Surrogate-model predictions

When the complex formed by substitutional magnesium on the zirconium site and substitutional calcium on the zirconium site in monoclinic ZrO2 (P21/c) is calculated with ML-HSE06, the association energy for (Ca_Zr–Mg_Zr)[0] from Ca_Zr[0] + Mg_Zr[0] (positive if bound) is 0.97 eV.
We ran surrogate HSE06 on C migration by the interstitial mechanism in SiO2 (P3221) (α-quartz, charge -2) and found that its migration barrier is 2.06 eV.
We ran estimated HSE06 on interstitial bromine (Br_i) diffusion in LiTaO3 (R3c) (rhombohedral, charge state +1) and found that its migration barrier is 1.21 eV.
When the complex formed by the cobalt interstitial and substitutional barium on the zinc site in ZnO is calculated with ML-predicted HSE06, the association energy for (Ba_Zn–Co_i)[3+] from Ba_Zn[0] + Co_i[3+] (positive if bound) is 0.05 eV.
We ran estimated HSE06 on Si on O's site next to a vacancy of O in bixbyite In2O3 (Ia-3) (remark: shallow levels aren't counted) and found that its charge-state transition level (+/2+) under the CBM is 0.85 eV.
We ran ML-HSE06 on the complex formed by the hydrogen interstitial and strontium on a lattice site in diamond (C) and found that its association energy for (Sr_C–H_i)[-] from Sr_C[-] + H_i[0] (positive if bound) is 3.77 eV.
When the complex formed by the chlorine interstitial and a silicon vacancy defect in 4H-SiC is calculated with ML-estimated HSE06, the association energy for Fermi energy at mid-gap (positive if bound) is 3.93 eV.
When the complex formed by substitutional tellurium on the arsenic site and substitutional barium on the aluminum site in AlAs is calculated with surrogate HSE06, the association energy for neutral defects (positive if bound) is 1.94 eV.